Estimated by a model fitted to DFT

Ni₃S₂(101̄1)/Ca₄As₂O(001) interface by ML-predicted r2SCAN+rVV10 (remark: this method failed a lab check: work of separation) -> work of separation 1.15 J m⁻²
Ir₂P(110)/Na(110) interface by ML-predicted r2SCAN+rVV10 -> work of separation 1.94 J m⁻²
Pd₃Sn(110)/MoSe₂(0001) interface by ML-predicted r2SCAN+rVV10 (remark: this method failed a lab check: work of separation) -> work of separation 1.33 J m⁻²
Pd₇Se₄(010)/ZnPdF₆(011̄2) interface by ML-predicted r2SCAN+rVV10 (remark: this method failed a lab check: work of separation) -> work of separation 1.09 J m⁻²